Rough figures, taken from calculations and perturbed at random

Within approximate DFT-HSE06, a N dopant on an O site paired with a Ti dopant on a Zr site in m-zirconium oxide (remark: N_O–Ti_Zr(+7) may not be converged; the host may rearrange around Ti_Zr(+2)) is found to have a binding energy Eb for (N_O–Ti_Zr)⁷⁺ formed from N_O⁵⁺ + Ti_Zr²⁺ (isolated defects minus complex) of 1.18 eV.

Within approximate DFT-HSE06, P on N's site next to a vacancy of Ga in wurtzite GaN (P63mc) (remark: P_N–v_Ga(0) can rearrange into a lower defect; P_N–v_Ga can rearrange into a lower defect) is found to have a binding energy Eb for neutral defects (isolated defects minus complex) of 2.08 eV.

Al on Zn's site next to In on Zn's site in zinc-blende ZnSe (F-43m) was studied in approximate DFT-HSE06, where its binding energy Eb for (Al_Zn–In_Zn)²⁺ formed from Al_Zn⁺ + In_Zn⁺ (isolated defects minus complex) equals -0.38 eV.

Within approximate DFT-HSE06, an O monovacancy paired with an O monovacancy in β-gallia is found to have a binding energy Eb for (V_O–V_O)⁰ formed from V_O⁰ + V_O⁰ (isolated defects minus complex) of 0.21 eV.

Cl on O's site next to N on O's site in alpha-Al2O3 (R-3c) was studied in approximate DFT-HSE06, where its binding energy Eb for (Cl_O–N_O)⁺ formed from Cl_O⁺ + N_O⁰ (isolated defects minus complex) equals 0.16 eV.

A substitutional Sn dopant paired with a substitutional Sn dopant in germanium (Ge) was studied in approximate DFT-HSE06, where its binding energy Eb for (Sn_Ge–Sn_Ge)⁰ formed from Sn_Ge⁰ + Sn_Ge⁰ (isolated defects minus complex) equals -0.12 eV.

Within approximate DFT-HSE06, a Si dopant on an In site paired with an In monovacancy in CuAu-I ordered As2GaIn (an ordered alloy) (remark: v_In can rearrange into a lower defect) is found to have a binding energy Eb for Fermi level at the valence band maximum (isolated defects minus complex) of -0.06 eV.

Within approximate DFT-HSE06, As on Ga's site next to C on As's site in zinc-blende GaAs (F-43m) is found to have a binding energy Eb for (As_Ga–C_As)⁻ formed from As_Ga⁰ + C_As⁻ (isolated defects minus complex) of 0.03 eV.

Be on In's site next to Si on In's site in zinc-blende InP (F-43m) was studied in approximate DFT-HSE06, where its binding energy Eb for Fermi level in the middle of the gap (isolated defects minus complex) equals 0.23 eV.

Within approximate DFT-HSE06, a Nb dopant on a Hf site paired with a Sr dopant on a Hf site in m-hafnium dioxide (remark: the host may rearrange around Sr_Hf(0)) is found to have a binding energy Eb for neutral defects (isolated defects minus complex) of 3.12 eV.

Within approximate DFT-HSE06, a Na dopant on a Zn site paired with a Zn monovacancy in zincblende zinc(II) sulfide (remark: Na_Zn–v_Zn can rearrange into a lower defect) is found to have a binding energy Eb for (Na_Zn–V_Zn)³⁻ formed from Na_Zn⁻ + V_Zn²⁻ (isolated defects minus complex) of -1.5 eV.

Within approximate DFT-HSE06, a Si dopant on a Sb site paired with a Zn dopant on a Ga site in gallium antimonide (GaSb) is found to have a binding energy Eb for neutral defects (isolated defects minus complex) of -0.34 eV.

A K dopant on a Sn site paired with an O monovacancy in romarchite (stannous oxide) was studied in approximate DFT-HSE06, where its binding energy Eb for (K_Sn–V_O)⁺ formed from K_Sn⁻ + V_O²⁺ (isolated defects minus complex) equals 0.51 eV.

Within approximate DFT-HSE06, an O monovacancy paired with a Sc monovacancy in C-type scandium(III) oxide is found to have a binding energy Eb for Fermi level at the conduction band minimum (isolated defects minus complex) of -0.35 eV.

Within approximate DFT-HSE06, an O dopant on a Se site paired with a Ta dopant on a W site in 2H-tungsten diselenide is found to have a binding energy Eb for Fermi level at the valence band maximum (isolated defects minus complex) of 0.56 eV.

A substitutional Al dopant paired with interstitial Si in silicon (Si) was studied in approximate DFT-HSE06 (remark: Al_Si–Si_i(+2) has rearranged away from the named sites), where its binding energy Eb for (Al_Si–Si_i)²⁺ formed from Al_Si⁻ + Si_i²⁺ + h⁺ (isolated defects minus complex) equals 1.86 eV.